{"formula": "SrGe6O8", "sg": "P-4m2", "xc": "ML-r2SCAN", "static ε_r": 12}
{"formula": "CaMg₃₀CrO₃₂", "sg": "P4/mmm", "xc": "ML-r²SCAN+U and HSE06", "static ε_r": 10}
{"formula": "C₂₂H₃₀MgO₁₀", "sg": "P1̄", "xc": "ML-r²SCAN and r²SCAN+rVV10", "static ε_r": 3.9}
{"formula": "YAg(SO₄)₂", "sg": "R3̄", "xc": "ML-r2SCAN", "static ε_r": 12}
{"formula": "KSnLaF₆", "sg": "P3", "xc": "ML-PBE0", "static ε_r": 19}
{"formula": "Cs₂SnAs₂", "sg": "Ibam", "xc": "ML-r²SCAN and r²SCAN+rVV10", "static ε_r": 10}
{"formula": "C₁₆H₁₈N₄O₂", "sg": "P1̄", "xc": "ML-r²SCAN+rVV10 and HSE06", "static ε_r": 3.9}
{"formula": "NiSnGe2O7", "sg": "P1", "xc": "ML-r²SCAN+U and HSE06", "static ε_r": 9}